Neural-network predictions for possibly hypothetical materials:

With ML-r2SCAN+U and HSE06, we obtain for HfMn2Ge3Mo3O18 in Cm a static ε_r of 18.